Neural-network predictions for possibly hypothetical materials (not calculations):

crystal; symmetry; method; result
Nb₂Ga₃P₂Rh₂₁O₄₆; #15; ML-DFT (r2SCAN); mean linear CTE at 300 K 4.9 ×10⁻⁶ K⁻¹
Ba₂PdAmO₆; #225; ML-DFT (r2SCAN); mean linear CTE at 300 K 9.6 ×10⁻⁶ K⁻¹
Ba₃Y₂OsO₉; #187; ML-r2SCAN, quasi-harmonic to first order; r²SCAN orientation-averaged coefficient of linear thermal expansion at 300 K 9.4 ×10⁻⁶ K⁻¹
Pr₄CrNi; #26; ML-r2SCAN, quasi-harmonic to first order; r²SCAN orientation-averaged coefficient of linear thermal expansion at 300 K 11.3 ×10⁻⁶ K⁻¹
ZnGaSi2Pt3; I-4m2; ML-r2SCAN, quasi-harmonic to first order; r²SCAN orientation-averaged coefficient of linear thermal expansion at 300 K 9.6 ×10⁻⁶ K⁻¹
LaAgO2; P63/mmc; ML-r2SCAN, quasi-harmonic to first order; r²SCAN orientation-averaged coefficient of linear thermal expansion at 300 K 2.9 ×10⁻⁶ K⁻¹
VGa3CoRu4Pt6; R-3m; ML-r2SCAN, quasi-harmonic to first order; r²SCAN orientation-averaged coefficient of linear thermal expansion at 300 K 9.4 ×10⁻⁶ K⁻¹
Ti₂Sc₂N; #166; ML-r2SCAN, quasi-harmonic to first order; r²SCAN orientation-averaged coefficient of linear thermal expansion at 300 K 7.7 ×10⁻⁶ K⁻¹
Eu₁₁Mg₉Ni₄; #65; ML-r2SCAN, quasi-harmonic to first order; r²SCAN orientation-averaged coefficient of linear thermal expansion at 300 K 17.5 ×10⁻⁶ K⁻¹
Sc₃Zr₂Si₄; #92; ML-r2SCAN, quasi-harmonic to first order; r²SCAN orientation-averaged coefficient of linear thermal expansion at 300 K 8.9 ×10⁻⁶ K⁻¹
SrLaZn₃Sb₄; #148; ML-r2SCAN+rVV10; mean linear CTE at 300 K 12.7 ×10⁻⁶ K⁻¹
Ti8C3N2; R-3m; ML-r2SCAN, quasi-harmonic to first order; r²SCAN orientation-averaged coefficient of linear thermal expansion at 300 K 5.6 ×10⁻⁶ K⁻¹
ZnSb4B9; P2/c; ML-r2SCAN, quasi-harmonic to first order; r²SCAN orientation-averaged coefficient of linear thermal expansion at 300 K 6.9 ×10⁻⁶ K⁻¹
cobalt(II) fluoride; #58; ML-r2SCAN, quasi-harmonic to first order; r²SCAN orientation-averaged coefficient of linear thermal expansion at 300 K 14.3 ×10⁻⁶ K⁻¹
LaSmV₂O₈; #141; ML-r2SCAN, quasi-harmonic to first order; r²SCAN orientation-averaged coefficient of linear thermal expansion at 300 K 3.9 ×10⁻⁶ K⁻¹
Na₃In₂F₄; #166; ML-r2SCAN, quasi-harmonic to first order; r²SCAN orientation-averaged coefficient of linear thermal expansion at 300 K 31.8 ×10⁻⁶ K⁻¹